Machine-learning estimates, not calculations

surrogate r2SCAN+rVV10 run on Pm-3m TiTc(110) on I-43m Pd16S7(110) finished: work of separation = 4.06 J/m²
surrogate r2SCAN+rVV10 run on orthorhombic TiGe2(111)/trigonal Sc2C(01-11) interface finished: work of separation = 2.61 J/m²
surrogate r2SCAN+rVV10 run on A15 Nb3Au(100)/orthorhombic BaI2(100) interface (remark: this method failed a lab check: work of separation) finished: work of separation = 1 J/m²
surrogate r2SCAN+rVV10 run on cubic MgAg(110)/TaN(10-11) [P-62m] interface finished: work of separation = 2.18 J/m²
surrogate r2SCAN+rVV10 run on orthorhombic NiGe(101)/monoclinic As2Te3(100) interface (remark: this method failed a lab check: work of separation) finished: work of separation = 0.74 J/m²
surrogate r2SCAN+rVV10 run on Cd(0001) on MgF2(100) (rutile structure) (remark: this method failed a lab check: a work of adhesion's change between two substrates) finished: work of separation = 0.28 J/m²
surrogate r2SCAN+rVV10 run on cubic YMg(111)/D03 LaMg3(111) interface finished: work of separation = 2.52 J/m²
surrogate r2SCAN+rVV10 run on marcasite-type CuSe2(101)/cubic InAs(100) interface (remark: this method failed a lab check: work of separation) finished: work of separation = 1.13 J/m²
surrogate r2SCAN+rVV10 run on B2 HoRh(100)/cubic Ir3Ge7(110) interface finished: work of separation = 3.65 J/m²
surrogate r2SCAN+rVV10 run on tetragonal PaAs2(001)/tetragonal V8N(110) interface finished: work of separation = 2.78 J/m²
surrogate r2SCAN+rVV10 run on monoclinic MoO2(100)/MAX-phase V2GaC(0001) interface finished: work of separation = 3.71 J/m²
surrogate r2SCAN+rVV10 run on Os(0001) on IrO2(101) (rutile structure) (remark: this method has passed no lab check, and failed one on pairs that react) finished: work of separation = 3.39 J/m²
surrogate r2SCAN+rVV10 run on C15 MgCu2(100)/anti-Ruddlesden-Popper Ca4P2O(001) interface (remark: this method failed a lab check: work of separation) finished: work of separation = 1.38 J/m²
surrogate r2SCAN+rVV10 run on C49 ZrSi2(021)/L12 Ni3Si(111) interface finished: work of separation = 3.38 J/m²
surrogate r2SCAN+rVV10 run on tetragonal SrHCl(001)/tetragonal LaOF(001) interface finished: work of separation = 1.06 J/m²
surrogate r2SCAN+rVV10 run on tetragonal MnIr(112)/tetragonal Hf3Te2(001) interface finished: work of separation = 1.29 J/m²